Compound & Symmetry & System & Theory & Remark & Result \\
\hline
monoclinic TiMn$_3$Nb$_{15}$AsC$_{12}$ & C2 & - & ML-DFT (PBEsol) & - & bulk modulus 241 GPa \\
Cu$_3$Au(111)/fluorite-type CaF$_2$(111) & - & - & ML-r2SCAN+rVV10 with HSE06 band edges & - & electron barrier 4.10 eV \\
rhombohedral ordered Si$_{0.75}$Ge$_{0.25}$Te & R3m & - & ML-r2SCAN+rVV10 & - & mean linear thermal expansion at 300 K 13.8 ppm/K \\
NaNiO & P-3m1 & (10-11) surface & ML-DFT (r2SCAN) & - & work function 2.72 eV \\
Zn3Te2Se & Imm2 & Zn on Se's site, in the growth that favours it most & ML-r2SCAN+rVV10 with HSE06 band edges & further charges may be stable & formation energy with Fermi level in mid gap 2.52 eV \\
triclinic Ge$_2$NbO$_6$ & P-1 & - & ML-DFT (r2SCAN) & - & static permittivity 15.8 \\
In$_x$Ga$_{1-x}$As (x = 0.9375)/GaAs$_{1-x}$Sb$_x$ (x = 0.4375) heterojunction grown on AlAs$_{0.125}$Sb$_{0.875}$(110) & - & - & ML-HSE06 + SOC & this method failed a lab check & hole barrier from the first layer into the second -0.41 eV \\
orthorhombic ThNbSi$_2$(210) surface & Pnma & - & ML-r2SCAN+rVV10 & - & work function 3.91 eV \\
cubic MnRhFeZn & F-43m & - & ML-DFT (r2SCAN) & - & plasma frequency 3.48 eV \\
tetragonal ordered CdSi$_{0.75}$Ge$_{0.25}$P$_2$ & I-42d & interstitial H atom (H$_{i}$) & ML-hybrid DFT (HSE06) & further charges may be stable & transition level above valence band (+1/0) 1.45 eV \\
amorphous Ge23S42Se35 & - & - & ML-DFT (r2SCAN) & a learned potential made the glass & static dielectric constant 6.23 \\
PbMgCdF6 & P-31c & Cd vacancy & ML-hybrid DFT (HSE06) & further charges may be stable & transition level above valence band (+1/0) 0.42 eV \\
InTiZrO$_x$ glass (In:Ti:Zr = 73:18:9) & - & - & ML-DFT (r2SCAN) & a learned potential made the glass & static dielectric constant 19.1 \\
monoclinic Ca$_5$HfC$_5$ & C2/m & neutral C vacancy (V$_{C}$), μ_C at the C-rich limit & ML-DFT (r2SCAN) & - & defect formation energy 1.42 eV \\
TiHfAlO$_x$ glass (Ti:Hf:Al = 42:38:20) & - & - & ML-DFT (r2SCAN) & a learned potential made the glass & static dielectric constant 20.1 \\
tetragonal MgMn$_2$Al$_4$Rh$_5$ & P4/nmm & - & ML-DFT (r2SCAN) & - & energy of formation -0.86 eV per atom \\
orthorhombic LiLa$_9$IO$_{23}$ & Pna2$_1$ & - & ML-DFT (r2SCAN) & - & shear modulus 44.1 GPa \\
In0.75Al0.1875Ga0.0625As/InP on In0.25Al0.75Sb(001) & - & - & ML-HSE06 + SOC & this method failed a lab check & electron barrier from the first layer into the second 0.25 eV \\
P63/mmc Nb2GaC(10-10) on P-4m2 Si3Ge(110) [diamond structure (100)] & - & - & ML-r2SCAN+rVV10 & this method failed a lab check & work of separation 1.96 J/m² \\
Na(110)/rock salt-type KCl(001) & - & - & ML-r2SCAN+rVV10 with HSE06 band edges & - & electron barrier 1.28 eV \\
Tl(0001)/matlockite-type LaOBr(001) & - & - & ML-r2SCAN+rVV10 & this method failed a lab check & work of separation 0.26 J/m² \\
Cs3K(SO4)Se & Pmc21 & - & ML-hybrid DFT (HSE06) & - & estimated band gap 3.53 eV \\
Ti$_3$Al(10-10) [P6$_3$/mmc] on a HfMo$_2$(110) [Fd-3m] substrate & - & - & ML-r2SCAN+rVV10 & this method failed a lab check & work of separation 4.87 J/m² \\
Rh16S7 & I-43m & Rh and S on each other's sites, charge: 0 & ML-DFT (r2SCAN) & - & energy to exchange two nearby atoms 2.50 eV \\